Estimates, from a fitted model

Columns: ML-estimated polycrystalline bulk modulus [GPa]; ML-estimated Debye temperature [kelvins]
CrSeCl 22.6, 251
TiN3 101, 567
SrAl₂Tl₂Cl₁₀ 14.6, 147
ZrNb₂Co₂Pd₁₄ 194, 325
LaNi2B2 128, 379
Ge(Cd₃S₄)₂ 51, 231
RuIr₄ 338, 425
Ho₄MnIr₆O₁₈ 198, 346
Mo3Sb6.7Te0.3 (Im-3m) 112, 284
P₄Te₃ 19.6, 180
Cl₀.₂₅Br₀.₂₅TiO₂ 87, 432
SiBeP₂ 105, 657
CaF₇Mg₂Rb 65, 451
N₀.₉₉₇₅O₀.₀₀₂₅ (No. 227) 2.45, 83.6
P₂Rh₃S₈ 39.9, 271
Sm₂Hf₂O₇ 175, 459